Compound & Space group & Case & Method & Remark & Result \\
\hline
ZrCrNi glass (atomic ratio Zr:Cr:Ni = 54:25:21) & - & - & ML-DFT (r2SCAN) & a learned potential made the glass & mass density 6.85 g/cm^3 \\
NbBO$_4$(110) deposited on Sb$_2$Te$_2$Se(0001) & - & - & ML-r²SCAN+rVV10 with HSE06 band edges & - & E$_v$(NbBO$_4$) - E$_v$(Sb$_2$Te$_2$Se) -4.09 eV \\
amorphous Nb–Si–O (20.6 at.% Nb, 9.3 at.% Si and 70.1 at.% O) & - & - & ML-r²SCAN+rVV10 & a learned potential made the glass & mass density 3.53 g/cm^3 \\
Sn$_2$RuTe$_2$ & P2$_1$ & tin vacancy & ML-hybrid DFT (HSE06) & further charges may be stable & (+/0) donor level above the valence band 0.23 eV \\
Li(OH)2·H2O & R3 & - & ML-DFT (r2SCAN) & - & ε$_∞$ 2.19 \\
LaScO3/PbHf0.5Ti0.5O3 on SrTiO3(001) & - & - & an ML model of a dielectric-dependent hybrid + spin-orbit coupling & this method failed a lab check & E$_c$(PbHf$_{0.5}$Ti$_{0.5}$O$_3$) - E$_c$(LaScO$_3$) -2.19 eV \\
Zr$_4$RuZn & P4/mmm & - & ML-DFT (r2SCAN) & - & plasma frequency ω$_p$ 3.43 eV \\
AlAs$_{1-x}$Sb$_x$ (x = 0.25)/In$_{0.375}$Al$_{0.5625}$Ga$_{0.0625}$P heterojunction on a (110) AlAs substrate & - & - & ML-HSE06 + spin-orbit coupling & this method failed a lab check & E$_c$(In$_{0.375}$Al$_{0.5625}$Ga$_{0.0625}$P) - E$_c$(AlAs$_{0.75}$Sb$_{0.25}$) 0.15 eV \\
Sc$_5$Pb$_3$/aluminum phosphide (001) & - & - & ML-DFT (r2SCAN) & - & interfacial energy -0.19 J/m^2 \\
Ag3In4Al2 & P2/c & - & ML-DFT (r2SCAN) & - & formation enthalpy 0.03 eV/atom \\
Hf in the Al matrix (T = 500 K) & - & - & ML-DFT (r2SCAN) & - & grain boundary segregation free energy -0.34 eV \\
amorphous Si–Sr–O–N (24 at.% Si, 19.6 at.% Sr, 33.8 at.% O and 22.5 at.% N) & - & - & an ML model of a learned potential & - & mass density 3.66 g/cm^3 \\
amorphous Si74Sr15Al11 oxide & - & - & ML-hybrid DFT (HSE06) & a learned potential made the glass & estimated electronic band gap taking tail states into account 5.57 eV \\
Mg3Se2S & Cc & N on Se's site & ML-r²SCAN+rVV10 with HSE06 band edges & further charges may be stable & (+/0) donor level above the valence band 0.41 eV \\
InGaP$_2$/a-Al$_{0.9}$La$_{0.1}$O$_{1.5}$ interface & - & - & ML-r²SCAN with hybrid band edges & a learned potential made the glass; this method failed a lab check & E$_c$(Al$_{0.9}$La$_{0.1}$O$_{1.5}$) - E$_c$(InGaP$_2$) 2.37 eV \\
Co3B & Cmcm & (130) surface & ML-DFT (r2SCAN) & - & workfunction 4.88 eV \\
β-In0.25Ga1.75O3/β-Al1.25In0.25Ga0.5O3 on β-Ga2O3(−201) & - & - & an ML model of a dielectric-dependent hybrid + spin-orbit coupling & this method failed a lab check & E$_c$(β-Al$_{1.25}$In$_{0.25}$Ga$_{0.5}$O$_3$) - E$_c$(β-In$_{0.25}$Ga$_{1.75}$O$_3$) 0.80 eV \\
CoNiPd$_3$(0 0 1) surface & P2$_1$/m & - & ML-DFT (r2SCAN) & - & workfunction 4.82 eV \\
TiNi on InGaAs2(110) & - & - & ML-DFT (r2SCAN) & - & interfacial energy 0.20 J/m^2 \\
Zn$_2$SiAs$_5$ & I-42m & - & ML-DFT (r2SCAN) & - & rigidity modulus 24.9 GPa \\
Cs2HgF6 & Fm-3m & - & ML-r²SCAN+U & - & effective mass of a hole (m*$_h$) 15.3 mₑ \\
CoFeTa glass (atomic ratio Co:Fe:Ta = 58:27:15) & - & - & ML-DFT (r2SCAN) & a learned potential made the glass & E$_{form}$ 0.06 eV/atom \\
crystalline W3ZrC4 on amorphous HfO2 with 7 O/nm² between them & - & - & ML-DFT (r2SCAN) & a learned potential made the glass; this method failed a lab check & eWF 4.11 eV \\
Yb$_2$Si$_2$O$_7$ & C2 & - & ML-r²SCAN and HSE06 & - & static k value 9.3 \\
NaNb$_3$O$_8$ & Cmcm & - & ML-DFT (r2SCAN) & - & ε$_∞$ 4.01 \\
Ca$_x$Pb$_{1-x}$GeO$_3$ (x = 0.5)/PbZr$_x$Ge$_{1-x}$O$_3$ (x = 0.25) heterojunction on a (001) SrTiO$_3$ substrate & - & - & an ML model of a dielectric-dependent hybrid + spin-orbit coupling & this method failed a lab check & E$_c$(PbZr$_{0.25}$Ge$_{0.75}$O$_3$) - E$_c$(Ca$_{0.5}$Pb$_{0.5}$GeO$_3$) 1.54 eV \\
In$_x$Al$_{1-x}$P (x = 0.0625)/Al$_{0.1875}$Ga$_{0.8125}$As$_{0.3125}$P$_{0.6875}$ heterojunction on a (110) GaAs substrate & - & - & ML-HSE06 + spin-orbit coupling & this method failed a lab check & E$_c$(Al$_{0.1875}$Ga$_{0.8125}$As$_{0.3125}$P$_{0.6875}$) - E$_c$(In$_{0.0625}$Al$_{0.9375}$P) 0.34 eV \\
cesium chloride (110) deposited on scandium aluminate (001), lattice match 2 & - & - & ML-r²SCAN+rVV10 with HSE06 band edges & - & E$_v$(CsCl) - E$_v$(ScAlO$_3$) -0.89 eV \\
MgCr$_2$O$_4$ & Fd-3m & - & ML-DFT (r2SCAN) & without LO-TO splitting & highest optical phonon frequency at Γ 673 cm⁻¹ \\
Ba$_2$Hf$_2$Ga$_4$Au$_5$ & R3 & - & ML-DFT (r2SCAN) & - & rigidity modulus 30.7 GPa \\
amorphous Ta–Al–Ge–O (15.5 at.% Ta, 9.4 at.% Al, 7.4 at.% Ge and 67.7 at.% O) & - & - & ML-r²SCAN+rVV10 & a learned potential made the glass & modulus of elasticity in tension 89 GPa \\
amorphous Ta–Zr–Ti–O (14 at.% Ta, 11.8 at.% Zr, 5.3 at.% Ti and 69 at.% O) & - & - & ML-r²SCAN with HSE06's shift & a learned potential made the glass; this method failed a lab check & estimated band gap energy by the Tauc method 4.47 eV \\